# Approximate values from a learned model for materials that may not exist (not calculations)

Crystal, Space group, Functional, Vibrational free energy at 50 K [meV per atom]
Hf7Ga8Ni, Ia-3, ML-DFT (r2SCAN), 25.9
KAuF4, Immm, ML-DFT (r2SCAN), 44.4
Ag2GeTeS2, Cmc21, ML-DFT (r2SCAN), 25.9
ZrAl4Fe2Si5O20, Fd-3, ML-r2SCAN+U, 92.7
Pu(CO3)2, P-3, ML-DFT (r2SCAN), 105.6
Ag2GaPSe4, I-4, ML-DFT (r2SCAN), 25.1
Ag3NbSe3S, R3m, ML-r2SCAN+rVV10, 26.5
MgCu3B4, P63/m, ML-DFT (r2SCAN), 71.7
Sr3Y3CrN4, I-4, ML-DFT (r2SCAN), 43.5
La2Ag4Ir3O15, P21/c, ML-r2SCAN+U, 59.8
Li3Sc(BO3)2, P21/c, ML-DFT (r2SCAN), 96.6
CaBi, P-6m2, ML-r2SCAN+rVV10, 18.5
SmOI, Pmna, ML-r2SCAN+rVV10, 38.7
YV2Tm2, P-3m1, ML-DFT (r2SCAN), 21.8
KNaNdNbS5, P-1, ML-DFT (r2SCAN), 33.6
Hf3TiSi4, R-3m, ML-DFT (r2SCAN), 44.1
Mg6AlO8, Fm-3m, ML-DFT (r2SCAN), 72.6
YIn2Si2, P-3m1, ML-DFT (r2SCAN), 30.2
NbFe6Ga6, P6/mmm, ML-DFT (r2SCAN), 34.9
Ca3BiN, Pm-3m, ML-DFT (r2SCAN), 35.5
CaTiO3, Pnma, ML-r2SCAN+U, 63.7
Pb2AlTaO6, Fm-3m, ML-DFT (r2SCAN), 57.5
Li3GaN2, Ia-3, ML-DFT (r2SCAN), 79.7
KRh3(SeS4)2(SH)6, R-3m, ML-r2SCAN+U, 86.8